# Properties predicted by machine learning for possibly hypothetical materials

## Nb2AlC on AlN(000-1)
ML-r2SCAN meta-GGA results
interface energy: 1.15 J/m²

## ordered K0.5Li4.5InO4 (Pnma, #62)
ML-HSE06 hybrid DFT results
estimated band gap: 4.43 eV

## β-(Al0.375Ga0.625)2O3/β-Al0.75In0.25GaO3 heterostructure, pseudomorphic on β-Al0.5Ga1.5O3(001)
an ML model of a dielectric-dependent hybrid + spin-orbit coupling results
remark: this method failed a lab check
electron barrier from the first layer into the second: -0.24 eV

## AlGaAs (Al content 12.5%)/In0.375Al0.5625Ga0.0625P heterostructure, pseudomorphic on GaAs(001)
ML-HSE06 + spin-orbit coupling results
remark: this method failed a lab check
electron barrier from the first layer into the second: -0.02 eV

## Mn3H5F (P-1, #2)
ML-r²SCAN+U results
shear modulus: 27.9 GPa

## BeAl2O4(100) with a Sn(100) overlayer
ML-r²SCAN+rVV10 results
remark: this method failed a lab check
work of separation: 0.93 J/m²

## LiHoSe2 (Fd-3m, #227)
ML-r²SCAN+rVV10 results
formation energy: -1.96 eV/atom

## K0.5Na0.5NbO3/YAl0.5Lu0.5O3 heterostructure, pseudomorphic on SrTiO3(001)
an ML model of a dielectric-dependent hybrid + spin-orbit coupling results
remark: this method failed a lab check
electron barrier from the first layer into the second: 3.95 eV

## ScPt2Si(011) surface (Cmcm, #63)
ML-r2SCAN meta-GGA results
work function: 4.05 eV

## CsSn (P-43n, #218), Cs and Sn on each other's sites, charge: 0
ML-r2SCAN meta-GGA results
energy to exchange two nearby atoms: 1.68 eV

## Sb2S3 (C2/m), S on Sb's site, in the growth that favours it most
ML-r²SCAN+rVV10 with HSE06 band edges results
remark: further charges may be stable
formation energy with Fermi level in mid gap: 1.16 eV

## largely disordered HfSr–a-Al2O3 interface, with 4.5 interfacial O atoms per nm²
ML-r2SCAN meta-GGA results
remark: a learned potential made the glass
unrelaxed work of separation: 3.11 J/m²

## bilayer La2Te2S
ML-r²SCAN+rVV10 results
remark: this method failed a lab check
work of separation: 0.290 J/m²

## C5H10N7NaO2(101) surface (P-1, #2), from the bulk band edges
ML-HSE06 hybrid DFT results
ionization energy: 7.59 eV

## ZnGeAs2 (I-42d, #122), Sb replacing Ge
ML-r²SCAN with HSE06 band edges results
remark: further charges may be stable
transition level above valence band (+1/0): 1.03 eV

## amorphous Si63Zr26Ti11 oxide
ML-r2SCAN meta-GGA results
remark: a learned potential made the glass
static dielectric constant: 7.5

## Be2MnTe3 (Imm2, #44), Te vacancy, Δμ at the growth limit of lowest defect ΔHf
ML-r²SCAN with HSE06 band edges results
remark: further charges may be stable
formation energy with Fermi level in mid gap: 3.12 eV

## CoSi2(111)/phosphorene monolayer junction
ML-r²SCAN+rVV10 with HSE06 band edges results
remark: this method failed a lab check
electron barrier: 0.56 eV

## cubic LaS(100) grown on B1 CdO(100)
ML-r²SCAN+rVV10 results
remark: this method failed a lab check
work of separation: 1.70 J/m²

## Nb2Pd2SnTe(110) surface (I-42d, #122)
ML-r2SCAN meta-GGA results
surface energy: 1.39 J/m2

## HfCo2Ni2N4 (P-1)
ML-r2SCAN meta-GGA results
shear modulus: 70 GPa

## amorphous C68H22Si7N3 at 2.253 g/cm³
ML-r²SCAN+rVV10 results
remark: a learned potential made the glass
formation energy: 0.28 eV/atom

## InGaAs (In content 18.75%)/In0.5625Al0.0625Ga0.375As0.625P0.375 heterostructure, pseudomorphic on GaAs(110)
ML-HSE06 + spin-orbit coupling results
remark: this method failed a lab check
electron barrier from the first layer into the second: 0.04 eV

## Sb3N5 (C2/c), C on N's site
ML-HSE06 hybrid DFT results
remark: further charges may be stable
transition level above valence band (0/-1): 0.54 eV

## ordered Zn2.25Cd0.75WO6 (Ima2, #46)
ML-r²SCAN+U and HSE06 results
static dielectric constant: 21.0

## CaSb3Te9Mo6(011) surface (Amm2, #38)
ML-r2SCAN meta-GGA results
work function: 4.59 eV

## Ga6HfW5 (Immm)
ML-r2SCAN meta-GGA results
plasma frequency: 3.92 eV

## amorphous cobalt-titanium-gallium-boron (68 at.% Co, 18 at.% Ti, 5 at.% Ga and 9 at.% B)
ML-r2SCAN meta-GGA results
remark: a learned potential made the glass
density: 7.74 g/cm³

## La0.5Bi0.5Sc0.5Y0.5O3/BaSnO3 heterostructure, pseudomorphic on BaZr0.75Ti0.25O3(001)
an ML model of a dielectric-dependent hybrid + spin-orbit coupling results
remark: this method failed a lab check
hole barrier from the first layer into the second: 1.31 eV

## Mn2As2O7 (C2/c, #15)
ML-r²SCAN+U results
formation energy: -1.73 eV/atom

## Zr5Si2As2 (Cmce, #64)
ML-r2SCAN meta-GGA results
formation energy: -1.10 eV/atom

## amorphous As64Nb21Hf15 oxide
ML-r²SCAN+rVV10 results
remark: a learned potential made the glass
formation energy: -2.16 eV/atom